The numbers that follow are not calculations or measurements: all are machine-learned estimates of what the specified method would give. Some random noise has been added.

Density functional theory with ML-r2SCAN+rVV10 puts the relaxed interfacial work of separation for the W(110)/Si-ended CoSi(111) (FeSi structure) interface after the addition of an amount of C equivalent to 0.93 ML (remark: this method has passed no lab check, and failed one on pairs that react) at 2.78 J/m².
ML-r2SCAN+rVV10 predicts the relaxed film-substrate work of separation for the Cu(001)/rock salt-type ZrC(110) junction incorporating H at 2.6 atoms per nm² (remark: this method has passed no lab check, and failed one on pairs that react) to be about 2.93 J/m2.
Our ML-r2SCAN+rVV10 estimate of the relaxed film-substrate work of separation for Au(001) on TiN(001) (rock salt structure) with 0.60 ML of Cl trapped beneath the film (remark: this method has passed no lab check, and failed one on pairs that react) is 0.4 J/m2.
For reference, the ML-r2SCAN relaxed work of adhesion for the Au(001)/V-ended aluminium diboride-type VB2(0001) interface with 5.4 atoms/nm² of Zr (remark: not checked against measurements) is 3.9 J/m².
The predicted relaxed separation energy per unit area for Cu(111) in contact with Ti-ended Mn5Si3-type Ti5Si3(10-11) across an interface containing B at 1/4 monolayer coverage (remark: this method has passed no lab check, and failed one on pairs that react), using ML-r2SCAN+rVV10, is about 3.2 J/m2.
The entry for the TiN(001)/Mo-ended Mo2B(001) (CuAl2 structure) interface after the addition of Ti at 12.3 atoms per nm² (remark: this method has passed no lab check, and failed one on pairs that react) records the ML-r2SCAN+rVV10 work of separation (relaxed, with the impurity staying on whichever surface gives the lower energy) as about 3.5 J/m2.
In the case of a film of V(110) on La2SiO5(-101) (X1 oxyorthosilicate structure) with F at a dose of 5.5e14 cm^-2 at the interface (remark: not checked against measurements), the impurity-modified work of separation from ML-r2SCAN is 0.95 J/m2.
For Os(0001) bonded to VB(111) (CrB structure) with a sheet density of 3.8e14 B atoms per cm² in between (remark: this method has passed no lab check, and failed one on pairs that react), we find the ML-r2SCAN+rVV10 work of adhesion (energy per area to part the interface into relaxed surfaces, leaving the impurity where the energy is lower) to be 5.5 J/m2.
Q: What is the ML-r2SCAN work of separation (relaxed separated slabs minus the joined interface, per unit area, with the impurity on its preferred side) for In(101) on baddeleyite-type ZrO2(001) with 1.4e15 Cl atoms per square centimetre trapped beneath the film (remark: not checked against measurements)? A: about 0.1 J/m2.
The short answer is that the ML-r2SCAN+rVV10 separation energy per unit area (after relaxation, impurity kept on the side that minimizes the energy) for a layer of Au(111) on a substrate of rock salt-type SrO(001) with 8.3 S atoms per square nanometre sandwiched between them (remark: this method failed a lab check: a work of adhesion's change between two substrates) is about 1.0 J/m².
For reference, the ML-r2SCAN relaxed interfacial work of separation for Ag(001) on SrO(001) (rock salt structure) with 9.1 atoms of Mn per square nanometre trapped beneath the film (remark: not checked against measurements) is about 1.7 J/m².
